Calculated results with some random noise added

[approximate r2SCAN] bulk hexagonal BN, Al(i)(+3): hopping barrier for long-range diffusion (within the (0 0 1) plane) = 0.64 eV
[approximate r2SCAN] cuprite Cu2O, diffusing Co interstitials carrying total charge +1, unpaired electrons: 2 (remark: The search reached its limit of time before it had tried every likely hop, so a lower path is likelier than usual): migration barrier (in all three dimensions) = 0.14 eV